# Predictions of a model fitted to DFT for real and hypothetical materials (not simulated directly)

AlNaP₂Se₆ (P1̄) by ML-r²SCAN+rVV10 -> valence-band hole effective mass 1.4 m₀
SrHgAu3F14 (P1) by ML-r2SCAN -> valence-band hole effective mass 21 m₀
AcVO3 (I4/mcm) by ML-r2SCAN -> valence-band hole effective mass 6 m₀
Hg₅In₂NpCaBr₁₀ (P2₁) by ML-r²SCAN+rVV10 -> valence-band hole effective mass 1.1 m₀
Sn₂TeI₂ (R3̄m) by ML-r²SCAN+rVV10 -> valence-band hole effective mass 0.4 m₀
ordered Cd₀.₈Mg₀.₂S (R3m) by ML-r²SCAN, averaged at 300 K, over all directions -> avg. m_h* 1.2 m₀
LiTlZnTe2 (C2/m) by ML-r²SCAN+rVV10 -> valence-band hole effective mass 0.6 m₀
LaGe2SO7 (C2) by ML-r²SCAN+U -> valence-band hole effective mass 6 m₀
In₂Cd₆ZnSi₃Te₁₆ (I4̄2m) by ML-r²SCAN+rVV10 -> valence-band hole effective mass 0.8 m₀
Ce2N2Te (P-3m1) by ML-r2SCAN -> valence-band hole effective mass 0.8 m₀
Ba3Sn3As4Se8S5 (P1) by ML-r²SCAN+rVV10 -> valence-band hole effective mass 1.5 m₀
AlScAc₂O₆ (C2/m) by ML-r²SCAN+U -> valence-band hole effective mass 1.8 m₀